Estimates, from a fitted model

Columns: ML-estimated bandgap [eV]; ML-estimated mean atomic volume [Å³]; ML-estimated melting point [K]; ML-estimated formation enthalpy [eV/atom]; ML-estimated bulk modulus [gigapascals]
SrPt0.04Ir3.96In2Ge4 (space group I-42m, #121): 0.22, 18.96, 1612, -0.51, 143
cerium bismuth scandium oxide Ce0.9Bi0.1ScO3: 3.1, 13.13, 2413, -3.79, 171
SiNa2Se3 (space group Fm-3m): 2.7, 26.2, 870, -1.03, 22.2
BiSr2N2Cl: 1.6, 22.0, 1281, -1.12, 49.0
sodium strontium selenide Na2Sr3Se9 (space group P21/c, #14): 1.8, 27.4, 936, -1.25, 29.6
AlCdAsSe (space group R3m): 2.1, 24.9, 1530, -0.67, 65
cesium potassium zirconium selenide Cs0.04K3.96Zr3Se15: 1.9, 28.2, 1030, -1.13, 24.0
BaAg2Sn0.2Ge0.8Se4: 1.5, 26.8, 1128, -0.81, 38.4
B4H2O9Si: 7.5, 9.41, 885, -2.46, 58
yttrium scandium tantalum oxide Y0.98Sc0.02TaO4: 5.0, 12.23, 2262, -3.58, 172
Br2O5 (bromine pentoxide): 3.8, 15.94, 378, 0.03, 17.1
ZnTe0.2O0.8: 1.8, 14.58, 1746, -1.49, 109
barium terbium tantalum oxide Ba2TbTaO6 (space group P21/c, #14): 4.3, 15.26, 2825, -3.49, 150
cadmium beryllium telluride Cd0.92Be0.08Te (space group F-43m, #216): 1.7, 32.3, 1232, -0.49, 43.3
strontium hafnium titanium oxide SrHf0.63Ti0.37O3: 3.7, 12.98, 2640, -3.60, 157
bismuth copper potassium selenide Bi1.9Cu0.42K0.1Se3: 0.66, 27.4, 951, -0.36, 39.2